# Machine-learning estimates for materials that may not exist (not simulated directly)

Compound & Space group & Method & Mean ε2 over 800–2500 nm (interband only, no Drude term) \\
\hline
PaHSCl & R3m, No. 160 & ML-r²SCAN+rVV10 & 3.5 \\
Cu$_{16}$Mg$_4$YSr$_7$Si$_{12}$ & P4mm, No. 99 & ML-r2SCAN & 25.2 \\
Ba6Y3Zn3Sn16Pd12 & P4/nmm & ML-r2SCAN & 31.4 \\
Ca$_2$Si$_6$In & P-3m1, No. 164 & ML-r2SCAN & 14.5 \\
Au$_9$Ag$_2$Ni & P4/mmm, No. 123 & ML-r2SCAN & 33.8 \\
PrZn$_{22}$Cr$_2$P$_2$Pd$_{10}$ & Fd-3m, No. 227 & ML-r2SCAN & 44.0 \\
Mn$_2$Sc$_4$K$_3$CsS$_6$ & P-6m2, No. 187 & ML-r2SCAN & 7.8 \\
Ni$_2$Mn$_5$Ge$_2$As$_5$ & C2/c, No. 15 & ML-r2SCAN & 36.5 \\
Au$_2$AgAl$_2$ & Immm, No. 71 & ML-r2SCAN & 28.0 \\
TmRu$_4$Si$_4$ & I4$_1$/acd, no. 142 & ML-r2SCAN & 28.3 \\
Pd$_2$La$_4$As$_5$ & P2/m, No. 10 & ML-r2SCAN & 15.7 \\
Pd$_3$Re$_9$La$_2$Sr$_4$ & I2$_1$2$_1$2$_1$, No. 24 & ML-r2SCAN & 37.2 \\
PdFeGe & P2$_1$/m, No. 11 & ML-r2SCAN & 37.8 \\
CuIn$_8$Te$_7$S$_{16}$ & P-42$_1$m, No. 113 & ML-r2SCAN & 0.8 \\
AgLaSi$_6$ & P3m1, No. 156 & ML-r2SCAN & 23.2 \\
Bi$_4$Sc$_3$La$_4$Te$_4$Se & R-3m, No. 166 & ML-r²SCAN+rVV10 & 7.4 \\
Sc6PdGa2 & P-62m & ML-r2SCAN & 31.2 \\
MnNb3V3Ir9Pt4 & P4/mmm & ML-r2SCAN & 46.6 \\
Ba4AgSb & P4/mmm & ML-r²SCAN+rVV10 & 13.4 \\
Sr2ScTi10Ga5Co8 & Fmmm & ML-r2SCAN & 33.0 \\
Ni$_3$MgSr$_2$As$_4$ & P-4m2, No. 115 & ML-r2SCAN & 25.6 \\
RuNa$_3$Mg$_2$Sr$_3$ & Amm2, No. 38 & ML-r2SCAN & 34.6 \\
Sc3TlC & Pm-3m & ML-r2SCAN & 15.8 \\
CuAg2Au & P4/nmm & ML-r2SCAN & 17.8 \\